Surrogate-model predictions

Q: What does ML-estimated HSE06 give for the K–Hf complex (K_i–Hf_Si) in 4H-silicon carbide (P63mc, no. 186)?
A: The binding energy (positive if they attract) (Fermi level at the valence band's top) is 0.26 eV.

Task: estimate the ML-HSE06 result for the Li–Cu complex (Li_i–Cu_i) in zinc oxide (ZnO).
Answer: binding energy (positive if they attract) (Fermi level at the valence band's top) -0.82 eV

Q: What does ML-HSE06 give for P on Si's site next to interstitial K in alpha-quartz SiO2 (P3221)?
A: The binding energy (positive if they attract) (P_Si(+1) + K_i(+1) → P_Si–K_i(+2)) is -1.16 eV.

Task: estimate the estimated HSE06 result for the Li–Ga complex (Li_i–Ga_Al) in α-alumina.
Answer: binding energy (positive if they attract) (Ga_Al(-2) + Li_i(+1) → Ga_Al–Li_i(-1)) 1.77 eV